Machine-learning estimates, not calculations

Formula, Symmetry, System, Functional, Remark, Result
zinc-blende CdTe, F-43m, vacancy of Cd next to interstitial Mn, ML-estimated HSE06, -, Eb (positive = bound) for V_{Cd}⁻¹ + Mnᵢ⁺¹ -> (V_{Cd}–Mnᵢ)⁰ 1.52 eV
β-Ga₂O₃, -, Si_{O}-Lu_{Ga} pair, ML-estimated HSE06, -, Eb (positive = bound) for Lu_{Ga}⁰ + Si_{O}⁺⁴ -> (Lu_{Ga}–Si_{O})⁺⁴ -0.01 eV
monoclinic HfO₂, -, Oᵢ-As_{Hf} pair, surrogate HSE06, -, Eb (positive = bound) for neutral defects 1.25 eV
B1 MgO, -, Crᵢ-Hf_{Mg} pair, surrogate HSE06, shallow levels aren't counted, E(0/-1) - E_VBM 6.44 eV
LaAlO3, R-3c, "In migration by the interstitial mechanism, rhombohedral, charge +3", ML-HSE06, -, migration barrier 1.18 eV
3C-GaP, -, In_{Ga}-As_{Ga} pair, estimated HSE06, -, Eb (positive = bound) for As_{Ga}⁺² + In_{Ga}⁰ -> (As_{Ga}–In_{Ga})⁺² 0.06 eV
cubic Y₂O₃, -, Hf_{Y}-B_{Y} pair, ML-HSE06, shallow levels aren't counted, E(+1/-1) - E_VBM 4.9 eV
wurtzite AlN, -, "vacancy-assisted diffusion of substitutional silicon on nitrogen sites, q = 0", ML-predicted HSE06, -, migration barrier 5.04 eV
2H-MoS₂, No. 194, P_{S}-B_{Mo} pair, estimated HSE06, shallow levels aren't counted, E(-1/-2) - E_VBM 0.94 eV
4H-SiC, -, Crᵢ-Cl_{C} pair, ML-HSE06, -, Eb (positive = bound) for Cl_{C}⁺¹ + Crᵢ⁺¹ -> (Cl_{C}–Crᵢ)⁺² 1.08 eV
ZnSe, F-43m, "Sb migration by the interstitial mechanism, zinc-blende, charge +3", ML-estimated r²SCAN, -, migration barrier 1.15 eV
baddeleyite (ZrO₂), -, Te_{O}-Li_{Zr} pair, ML-HSE06, shallow levels aren't counted, E(+5/+3) - E_VBM 1 eV
rutile titania, P42/mnm, pair made of Al incorporated on the Ti sublattice and K incorporated on the Ti sublattice, estimated HSE06, -, Eb (positive = bound) for Al_{Ti}⁻¹ + K_{Ti}⁰ -> (Al_{Ti}–K_{Ti})⁻¹ 0.76 eV
diamond cubic Si, No. 227, Fᵢ-Co_{Si} pair, estimated HSE06, -, "Eb (positive = bound) for p-type limit, EF = Ev 0.31 eV"
Ge, Fd-3m, "Ru migration by the vacancy mechanism, diamond-cubic, on Ge's site, paired with a vacancy of Ge, charge 0", ML-estimated r²SCAN, -, migration barrier 1.43 eV
hexagonal BN, -, "vacancy-assisted diffusion of substitutional bromine on nitrogen sites, q = +1", ML-HSE06, -, migration barrier 5.86 eV